Surrogate-model predictions

At the estimated r²SCAN+rVV10 level, V5Si3(100) [I4/mcm] on Sc2Si2O7(010) [C2/m] (remark: this method failed a lab check: work of separation) shows a W_sep of 2.04 J/m2. According to estimated r²SCAN+rVV10, ZrAl3(001) [I4/mmm] on BaNbO3(100) [Pm-3m] has a W_sep of 2.43 J/m2. According to estimated r²SCAN+rVV10, TmOI(001) [P4/nmm] on Ba2PdF6(100) [Cmce] has a W_sep of 0.17 J/m2. According to estimated r²SCAN+rVV10, RbDyS2(10-11) [R-3m] on SrCaSi(101) [Pnma] has a W_sep of 0.97 J/m2. According to estimated r²SCAN+rVV10, Cu3TaTe4(100) [P-43m] on MgO(100) [Fm-3m] has a W_sep of 0.61 J/m2. At the estimated r²SCAN+rVV10 level, P21/c HfO2(11-1) on Cmcm InI(010) shows a W_sep of 0.54 J/m2. At the estimated r²SCAN+rVV10 level, LaMg3(111) [Fm-3m] on B6O(10-11) [R-3m] (remark: this method failed a lab check: work of separation) shows a W_sep of 3.7 J/m2. According to estimated r²SCAN+rVV10, Mg3Sb2(10-11) [P-3m1] on CdTe(111)B [F-43m] has a W_sep of 0.77 J/m2. At the estimated r²SCAN+rVV10 level, SiO2(01-11) [P3221] on CaCrO4(100) [I41/amd] shows a W_sep of 1.28 J/m2. According to estimated r²SCAN+rVV10, NbN(10-10) [P-6m2] on NdPt2(111) [Fd-3m] has a W_sep of 2.43 J/m2. According to estimated r²SCAN+rVV10, Mo5Si3(100) [I4/mcm] on V3Ge(100) [Pm-3n] has a W_sep of 4.51 J/m2. At the estimated r²SCAN+rVV10 level, Fd-3m YNi2(110) on P63mc MgTe(11-20) (remark: this method failed a lab check: work of separation) shows a W_sep of 1.45 J/m2. At the estimated r²SCAN+rVV10 level, WN(10-10) [P-6m2] on Mo2B(101) [I4/mcm] shows a W_sep of 3.23 J/m2. According to estimated r²SCAN+rVV10, InTe(110) [Fm-3m] on Pr2O2Te(103) [I4/mmm] (remark: this method failed a lab check: work of separation) has a W_sep of 0.69 J/m2. According to estimated r²SCAN+rVV10, Cmcm SrSn(010) on Cmce Ga(100) has a W_sep of 1.1 J/m2. At the estimated r²SCAN+rVV10 level, P63/mmc Ti3AlC2(0001) on I4/m Ba2CaWO6(101) (remark: this method failed a lab check: work of separation) shows a W_sep of 0.77 J/m2.